Machine-learning estimates, not calculations

C (Fd-3m), interstitial O next to interstitial vanadium (V, which isn't a vacancy) by ML-HSE => pair binding energy ((Oᵢ–vanadiumᵢ)⁺² formed from Oᵢ⁰ + vanadiumᵢ⁺², isolated defects minus complex) 1.77 eV
GeO2 (P3121), Ag migration by the interstitial mechanism, α-quartz, charge 0 by estimated r²SCAN => migration barrier 0.21 eV
3C-silicon carbide (#216), diffusion of C-site Au via C vacancies, q = +1 by ML-r²SCAN => migration barrier 4.7 eV
ZB gallium arsenide, In(Ga)–Beᵢ pair by surrogate HSE (remark: shallow levels aren't counted) => charge-state transition level (+2/0) referenced to the VBM 1.02 eV
rhombohedral LaAlO3 (R-3c), Ga on Al's site next to Ti on La's site by surrogate HSE (remark: shallow levels aren't counted) => charge-state transition level (+2/+1) referenced to the VBM 0.17 eV
monoclinic HfO2 (P21/c), Sc on Hf's site next to interstitial N by estimated HSE (remark: shallow levels aren't counted) => charge-state transition level (0/-2) referenced to the VBM 2.9 eV
α-quartz silica (#154), Naᵢ–Siᵢ pair by ML-estimated HSE => pair binding energy (EF at the VBM, isolated defects minus complex) -1.74 eV
IGZO (#10), Ca(Zn)–Fᵢ pair, ordered alloy structure by ML-predicted HSE => pair binding energy ((Ca(Zn)–Fᵢ)⁻¹ formed from Ca(Zn)⁰ + Fᵢ⁻¹, isolated defects minus complex) 0.58 eV
zinc-blende indium phosphide (#216), B(In)–Liᵢ pair by estimated HSE => pair binding energy ((B(In)–Liᵢ)⁺¹ formed from B(In)⁰ + Liᵢ⁺¹, isolated defects minus complex) 0.02 eV
cubic calcium fluoride, As(F)–Br(F) pair by ML-predicted HSE (remark: shallow levels aren't counted) => charge-state transition level (+6/+4) referenced to the VBM 1.04 eV
monoclinic zirconia, P(Zr)–V(Zr) pair by surrogate HSE => pair binding energy ((P(Zr)–V(Zr))⁰ formed from P(Zr)⁺¹ + V(Zr)⁻¹, isolated defects minus complex) 1.15 eV
beta-Si3N4 (P63/m), Be on Si's site next to Mg on Si's site by ML-predicted HSE => pair binding energy ((Be(Si)–Mg(Si))⁻⁴ formed from Be(Si)⁻² + Mg(Si)⁻², isolated defects minus complex) -2.15 eV
α-Al2O3 (R-3c), P on Al's site next to interstitial H by ML-estimated HSE => pair binding energy ((P(Al)–Hᵢ)⁻¹ formed from P(Al)⁰ + Hᵢ⁻¹, isolated defects minus complex) 2.18 eV
rutile tin dioxide, Sc(Sn)–Coᵢ pair by ML-predicted HSE => pair binding energy (neutral pair from neutral constituents, isolated defects minus complex) 2.91 eV
cubic indium oxide, S(O)–Ta(In) pair by surrogate HSE => pair binding energy (neutral pair from neutral constituents, isolated defects minus complex) -0.17 eV
wurtzite AlN (P63mc), Ag on Al's site next to I on N's site by ML-HSE => pair binding energy (EF at midgap, isolated defects minus complex) 2.8 eV
zinc-blende gallium phosphide, Br(P)–F(P) pair by surrogate HSE => pair binding energy (EF at midgap, isolated defects minus complex) 0.72 eV
anatase titanium dioxide (#141), Mg(Ti)–Cuᵢ pair by ML-HSE => pair binding energy ((Mg(Ti)–Cuᵢ)⁰ formed from Mg(Ti)⁻² + Cuᵢ⁺², isolated defects minus complex) 0.72 eV
HZO (#7), La(Zr)–Feᵢ pair, ordered alloy structure by surrogate HSE (remark: shallow levels aren't counted) => charge-state transition level (-1/-3) referenced to the VBM 5.32 eV
alpha-SnO (P4/nmm), Ge on Sn's site next to interstitial Be by ML-predicted HSE => pair binding energy (neutral pair from neutral constituents, isolated defects minus complex) 0.21 eV
wurtzite GaN (P63mc), vacancy of N next to interstitial C by surrogate HSE => pair binding energy ((V(N)–Cᵢ)⁰ formed from V(N)⁺¹ + Cᵢ⁻¹, isolated defects minus complex) 2.68 eV
periclase (magnesium oxide), Be(Mg)–Sc(Mg) pair by ML-predicted HSE (remark: shallow levels aren't counted) => charge-state transition level (+2/+1) referenced to the VBM 0.04 eV
cubic Sc2O3 (Ia-3), Mg on Sc's site next to interstitial Cl by ML-estimated HSE (remark: shallow levels aren't counted) => charge-state transition level (+1/0) referenced to the VBM 0.83 eV
tetragonal strontium titanate, Re(Sr)–Fᵢ pair by ML-predicted HSE (remark: shallow levels aren't counted) => charge-state transition level (0/-1) referenced to the VBM 3.05 eV
C54 titanium disilicide (#70), diffusion of Si-site Al via Si vacancies by surrogate r²SCAN => migration barrier 1.04 eV
zinc-blende GaSb (F-43m), Re on Ga's site next to Ta on Ga's site by estimated HSE => pair binding energy (neutral pair from neutral constituents, isolated defects minus complex) 0.15 eV
HfSiO4 (I41/amd), vanadium migration by the interstitial mechanism, zircon-type, charge +3 by ML-r²SCAN => migration barrier 0.81 eV
wurtzite zinc oxide (#186), Asᵢ diffusion, q = -1 by surrogate HSE => migration barrier 1.06 eV
zinc-blende ZnS (#216), diffusion of Zn-site Ge via Zn vacancies, q = -2 by ML-estimated HSE => migration barrier 1.66 eV
β-gallium oxide (#12), Cl(O)–K(Ga) pair by surrogate HSE => pair binding energy ((Cl(O)–K(Ga))⁺² formed from Cl(O)⁺¹ + K(Ga)⁺¹, isolated defects minus complex) 0.46 eV
tungstenite (tungsten disulfide) (#194), Ba(W)–Se(S) pair by ML-estimated HSE => pair binding energy (neutral pair from neutral constituents, isolated defects minus complex) 0.21 eV
ZrSiO4 (I41/amd), Pd migration by the interstitial mechanism, zircon-type, charge 0 by ML-estimated r²SCAN => migration barrier 0.12 eV